Properties predicted by machine learning for materials that may not exist (not first-principles results)

[ML-HSE06 with spin–orbit coupling] GaAsP (P fraction 0.3125)–Si0.59375Ag0.40625 heterointerface on Zn0.1875Mg0.8125S(110) (remark: this method failed a lab check): barrier height for holes going from the first layer to the second layer = -0.42 eV
[ML-HSEsol] Cs2Te2 (Pbam) (remark: without LO-TO splitting): top zone-centre optical mode = 173 cm-1
[ML-DD-r2SCANH with spin-orbit coupling] Ta2Bi3SbO12 (P2): estimated band-gap energy = 4.50 eV
[ML-RPBE] Pt6NbTi (102) (P4/mmm): RPBE ΔE_ads(*H) = -0.39 eV
[ML-DFT-r2SCAN] SrMgS2O8 (P-3m1): effective hole mass = 2.89 m0
[ML-r2SCAN with HSE06's shift] GeSbTeSe glass (atomic ratio Ge:Sb:Te:Se = 16:36:30:18) (remark: a learned potential made the glass; this method failed a lab check): estimated Tauc band gap = 0.56 eV
[ML-DFT-r2SCAN] Cr2Ag2SiS6 (C2/m): high-frequency dielectric constant ε_∞ = 7.15
[ML-r2SCAN+rVV10] AlBeZnAgTe4 (P222): estimated band-gap energy = 1.84 eV
[ML-r2SCAN with HSE06 band edges] Ga2Zn3Be10S15 (P63), Be-on-S antisite (remark: further charges may be stable): trap level E_t − E_v (1+/0) = 1.19 eV
[ML-DFT-r2SCAN] Ba3Y3Zr2Bi3PtO18 (R3m): ε(0) = 29.0
[ML-r2SCAN and r2SCAN+rVV10] C6H12Cl2BeSe2 (Cmc21): ε(0) = 3.90
[ML-r2SCAN+rVV10] Si–B–P–O glass (22.8 at.% Si, 9.3 at.% B, 2.4 at.% P and 65.5 at.% O) (remark: a learned potential made the glass): ρ = 2.13 g/cm³